Pbcn Mo2C(010) on Fm-3m HfO2(111)
functional: ML-r2SCAN+rVV10 with HSE06 band edges
remark: this method failed a lab check
electron barrier: 1.75 eV

Ag(110) contact on YNbO4(010)
functional: ML-r2SCAN+rVV10 with HSE06 band edges
remark: this method failed a lab check
electron barrier: 0.61 eV

Co2MnSi(110) contact on KCl(100)
functional: ML-r2SCAN+rVV10 with HSE06 band edges
remark: this method failed a lab check
electron barrier: 2.66 eV

Pnma Ni2Si(100) on Pna21 BeSiN2(100)
functional: ML-r2SCAN+rVV10 with HSE06 band edges
remark: this method failed a lab check
electron barrier: 3.88 eV

PdSi(011) contact on TlSbTe2(01-12), lattice match 2
functional: ML-r2SCAN+rVV10 with HSE06 band edges
remark: this method failed a lab check
electron barrier: 0.01 eV

Ag(111) contact on RbHgF3(100)
functional: ML-r2SCAN+rVV10 with HSE06 band edges
remark: this method failed a lab check
electron barrier: 0.53 eV

β-W(100) contact on PbSe(110)
functional: ML-r2SCAN+rVV10 with HSE06 band edges
remark: this method failed a lab check
electron barrier: -0.21 eV

I4/mcm CuAl2(211) on Fm-3m LiI(100)
functional: ML-r2SCAN+rVV10 with HSE06 band edges
remark: this method failed a lab check
electron barrier: 2.70 eV

Cmcm ZrSi2(001) on Fm-3m CeO2(111)
functional: ML-r2SCAN+rVV10 with HSE06 band edges
remark: this method failed a lab check
electron barrier: 0.73 eV

Mo3Ge(110) contact on FeSi2(201)
functional: ML-r2SCAN+rVV10 with HSE06 band edges
remark: this method failed a lab check
electron barrier: 1.04 eV

Re(0001) contact on CaS(100)
functional: ML-r2SCAN+rVV10 with HSE06 band edges
remark: this method failed a lab check
electron barrier: 0.52 eV

Al(111) contact on SiC2N4(111)
functional: ML-r2SCAN+rVV10 with HSE06 band edges
remark: this method failed a lab check
electron barrier: 2.37 eV

Ag2F(01-11) contact on Bi2Se3(0001)
functional: ML-r2SCAN+rVV10 with HSE06 band edges
remark: this method failed a lab check
electron barrier: -0.98 eV

Al(100) contact on ZnO(11-20)
functional: ML-r2SCAN+rVV10 with HSE06 band edges
remark: this method failed a lab check
electron barrier: -0.16 eV

NiSb(0001) contact on MgBr2(0001)
functional: ML-r2SCAN+rVV10 with HSE06 band edges
remark: this method failed a lab check
electron barrier: 1.15 eV

MoP(10-11) contact on HgZnO2(11-1) [C2/m]
functional: ML-r2SCAN+rVV10 with HSE06 band edges
remark: this method failed a lab check
electron barrier: 0.24 eV

HfTe3(001) contact on InGa3N4(010) [wurtzite (11-20)]
functional: ML-r2SCAN+rVV10 with HSE06 band edges
remark: this method failed a lab check
electron barrier: 1.41 eV

Au(100) contact on AgTcO4(001)
functional: ML-r2SCAN+rVV10 with HSE06 band edges
remark: this method failed a lab check
electron barrier: 0.32 eV

Os(0001) contact on Ca3As2(10-11) [P-3m1], lattice match 2
functional: ML-r2SCAN+rVV10 with HSE06 band edges
remark: this method failed a lab check
electron barrier: 0.31 eV

P4/mmm FeNi(101) on P-421m BaSe3(100)
functional: ML-r2SCAN+rVV10 with HSE06 band edges
remark: this method failed a lab check
electron barrier: 1.19 eV

CuSe2(001) contact on cubic PbTiO3(100)
functional: ML-r2SCAN+rVV10 with HSE06 band edges
remark: this method failed a lab check
electron barrier: 1.81 eV

Pt(111) contact on HfSe3(001)
functional: ML-r2SCAN+rVV10 with HSE06 band edges
remark: this method failed a lab check
electron barrier: 0.17 eV

TiTe2(0001) contact on Ba2ZnSb2(010)
functional: ML-r2SCAN+rVV10 with HSE06 band edges
remark: this method failed a lab check
electron barrier: 0.64 eV

NiSi2(111) contact on monoclinic Al2O3(100)
functional: ML-r2SCAN+rVV10 with HSE06 band edges
remark: this method failed a lab check
electron barrier: 2.68 eV

TaN(11-20) [P-62m] contact on InSb(100)
functional: ML-r2SCAN+rVV10 with HSE06 band edges
remark: this method failed a lab check
electron barrier: 0.19 eV

P63/mmc ScTe(10-11) on Fm-3m MgO(100)
functional: ML-r2SCAN+rVV10 with HSE06 band edges
remark: this method failed a lab check
electron barrier: 1.86 eV

PtGe2(110) contact on LiTa3O8(110)
functional: ML-r2SCAN+rVV10 with HSE06 band edges
remark: this method failed a lab check
electron barrier: 0.42 eV

P4/nmm HfSiS(001) on Amm2 KNbO3(100)
functional: ML-r2SCAN+rVV10 with HSE06 band edges
remark: this method failed a lab check
electron barrier: 1.35 eV

Pd(111) contact on TiS2(0001)
functional: ML-r2SCAN+rVV10 with HSE06 band edges
remark: this method failed a lab check
electron barrier: 0.27 eV

Mo(110) contact on GaSb(100)
functional: ML-r2SCAN+rVV10 with HSE06 band edges
remark: this method failed a lab check
electron barrier: 0.65 eV

Ru(10-11) contact on cubic PbTiO3(110)
functional: ML-r2SCAN+rVV10 with HSE06 band edges
remark: this method failed a lab check
electron barrier: 0.34 eV

Pnnm CrB4(101) on I4/mmm Sr3Ti2O7(001)
functional: ML-r2SCAN+rVV10 with HSE06 band edges
remark: this method failed a lab check
electron barrier: 0.50 eV